Surrogate-model predictions

ML-estimated r²SCAN+rVV10 run on HoHg(100) deposited on calcium titanate (100) (remark: this method failed a lab check: work of separation) finished: work of separation per unit area = 2.44 J m⁻²
ML-estimated r²SCAN+rVV10 run on Pm-3m ScPt(110) on Pm-3m NdCd(111) finished: work of separation per unit area = 2.13 J m⁻²
ML-estimated r²SCAN+rVV10 run on SrPd5(0001) deposited on Bi2OS2(001) (remark: this method failed a lab check: work of separation) finished: work of separation per unit area = 1.53 J m⁻²
ML-estimated r²SCAN+rVV10 run on CoAl(110) on TiSi2(111) (C49 structure) (remark: this method has passed no lab check, and failed one on pairs that react) finished: interface separation energy = 3.12 J m⁻²
ML-estimated r²SCAN+rVV10 run on P6/mmm YSi2(10-11) on Cmc21 WP2(111) finished: work of separation per unit area = 2.11 J m⁻²
ML-estimated r²SCAN+rVV10 run on chromium(110) deposited on rubidium chloride (110) (remark: this method failed a lab check: work of separation) finished: work of separation per unit area = 0.57 J m⁻²
ML-estimated r²SCAN+rVV10 run on Ti4O5(101) deposited on titanium diboride (0001) finished: work of separation per unit area = 4.97 J m⁻²
ML-estimated r²SCAN+rVV10 run on rubidium selenide (111) deposited on strontium carbonate (100) finished: work of separation per unit area = 0.27 J m⁻²